Crystal; Space group; Method; max. longitudinal piezo coefficient e [C m⁻²]
Nb2Rh2GaAs; I-42d; ML-DFT-r2SCAN; 0.35
CrAuS3; No. 36; ML-r2SCAN+rVV10 and PBEsol+U; 0.24
In7AlP8; F-43m; ML-r2SCAN+rVV10 and r2SCAN; 0.02
TaTiO4; No. 5; ML-PBEsol+U; 0.78
SrCaZnBi2; Cmc21; ML-r2SCAN+rVV10 and r2SCAN; 0.64
LaNaTe2; No. 4; ML-r2SCAN+rVV10 and r2SCAN; 0.31
AlFeSc3S7; No. 173; ML-r2SCAN and HSE06; 0.81
AlZnLa3S7; No. 8; ML-r2SCAN and HSE06; 1.35
Rb2S2; No. 189; ML-r2SCAN+rVV10 and r2SCAN; 0.06
Hg2Ga3Cd7Sb3Te9; No. 160; ML-r2SCAN+rVV10 and r2SCAN; 0.10
Bi6PtO8(PO4)2; C2; ML-DFT-r2SCAN; 2.15
C2H6RbN4O4P; Fdd2; ML-r2SCAN+rVV10 and r2SCAN; 0.11
ordered MnSiAs1.5P0.5; No. 3; ML-DFT-r2SCAN; 0.13
MoLaN3; No. 161; ML-DFT-r2SCAN; 5.21
WYNdN4; No. 82; ML-DFT-r2SCAN; 1.21
La2PbS4; No. 122; ML-r2SCAN+rVV10 and r2SCAN; 0.66
LaAsO4; No. 152; ML-DFT-r2SCAN; 0.17
Ca2SrBaSb2O; No. 107; ML-r2SCAN+rVV10 and r2SCAN; 0.82
Li6O5AsBr; No. 216; ML-DFT-r2SCAN; 0.53
Cr2BaO7; No. 4; ML-DFT-r2SCAN; 0.18
ordered Hg0.5Zn0.5O; No. 26; ML-r2SCAN+rVV10 and r2SCAN; 0.78
OsBi3O6; No. 1; ML-r2SCAN and HSE06; 2.82
Ac6SiO16P2; No. 5; ML-DFT-r2SCAN; 0.59
ThAuSn; F-43m; ML-DFT-r2SCAN; 0.45
Co4GeS8; No. 216; ML-DFT-r2SCAN; 0.05
CsBe2InO3Br2; No. 155; ML-DFT-r2SCAN; 0.05
Zn9Mg3PoTe13Se; No. 1; ML-r2SCAN+rVV10 and r2SCAN; 0.08
Cu4Sr5O16; No. 1; ML-r2SCAN+U and PBEsol+U; 0.60
CdCaSrSb2; No. 36; ML-r2SCAN+rVV10 and r2SCAN; 0.56
ordered KLaMg2Te1.5Se4.5; No. 215; ML-r2SCAN+rVV10 and r2SCAN; 0.27
MnS3O9; No. 9; ML-r2SCAN+U and HSE06; 0.24